Output of a DFT surrogate for real and hypothetical materials.

At the ML-DFT-r2SCAN level, a-Hf-Al-Sc-Ta-O (cation ratio Hf:Al:Sc:Ta = 53:24:18:5) (remark: a learned potential made the glass) shows a static relative permittivity of 17.1. According to ML-r2SCAN+rVV10, an Ag(111)/GdTaO$_{4}$(001) junction (remark: this method failed a lab check) has a work of interfacial separation of 0.64 J/m^2. At the ML-r2SCAN with HSE06 band edges level, a native O interstitial in spinel ZnSc$_{2}$O$_{4}$ (remark: further charges may be stable) shows an ε(+/0) − E$_{v}$ of 1.05 eV. According to ML-r2SCAN+U+rVV10, a (111) slab of orthorhombic Ca$_{3}$B$_{2}$Te$_{3}$O$_{3}$ (Pbam) has an E$_{vac}$ − E$_{VBM}$ of 4.78 eV.